Estimated by a model fitted to DFT

Formula  Functional  Remark  Work of separation W_sep [J/m2]
bcc tungsten(100) covered by vanadium monoboride (001)  ML-estimated r²SCAN+rVV10  -  5.89
Ag2BaSnS4(010) covered by barium hydride (001)  ML-estimated r²SCAN+rVV10  -  0.58
IrGe4(10-10) covered by zirconium(0001)  ML-estimated r²SCAN+rVV10  -  3.58
KSnAs(10-10) covered by LaAsTe(001)  ML-estimated r²SCAN+rVV10  -  0.65
cadmium bromide (0001) [4H polytype] covered by V3Ge(111)  ML-estimated r²SCAN+rVV10  this method failed a lab check: work of separation  0.89
strontium titanate (110) covered by perovskite calcium stannate (001)  ML-estimated r²SCAN+rVV10  -  2.96
sodium yttrium sulfide (10-14) covered by fcc cobalt(100)  ML-estimated r²SCAN+rVV10  this method failed a lab check: work of separation  1.37
LaNi2(110) covered by Hf3AlN(010)  ML-estimated r²SCAN+rVV10  -  3.72
Pm-3m NbRh3(110) on Fd-3m ZrW2(110)  ML-estimated r²SCAN+rVV10  -  6.12
lithium peroxide (0001) covered by NdPt2(111)  ML-estimated r²SCAN+rVV10  this method failed a lab check: work of separation  4.17
hafnium(0001) on top of brookite-type titanium dioxide (110)  ML-estimated r²SCAN+rVV10  this method failed a lab check: a work of adhesion's change between two substrates  2.91
lanthanum disilicate (011) covered by scandium monoselenide (100)  ML-estimated r²SCAN+rVV10  this method failed a lab check: work of separation  0.82
P4/mmm CoPt(001) on Im-3m K(110)  ML-estimated r²SCAN+rVV10  -  1.55
zinc thioaluminate (100) covered by niobium(100)  ML-estimated r²SCAN+rVV10  this method failed a lab check: work of separation  2.86
CoGa3(111) covered by tantalum digermanide (0001)  ML-estimated r²SCAN+rVV10  -  2.32
indium disilicate (010) covered by calcium pyroniobate (110)  ML-estimated r²SCAN+rVV10  -  0.91
sodium lutetium sulfide (0001) covered by copper indium oxide (01-12)  ML-estimated r²SCAN+rVV10  -  0.5
zinc ferrite (111) covered by titanium(0001)  ML-estimated r²SCAN+rVV10  this method failed a lab check: work of separation  4.3
thorium monotelluride (110) covered by SrSn(111)  ML-estimated r²SCAN+rVV10  -  1.47
BaPdS2(010) covered by BaAg5(0001)  ML-estimated r²SCAN+rVV10  this method failed a lab check: work of separation  1.12
monoclinic bismuth vanadate (11-1) covered by Na3OCl(110)  ML-estimated r²SCAN+rVV10  -  1.21
Fd-3m Fe3O4(100) on I41/amd YSi2(001)  ML-estimated r²SCAN+rVV10  -  1.48
TcP3(100) covered by molybdenum diboride (10-14)  ML-estimated r²SCAN+rVV10  this method failed a lab check: work of separation  2.44
beryllium oxide (0001)B covered by barium metasilicate (001)  ML-estimated r²SCAN+rVV10  -  2.16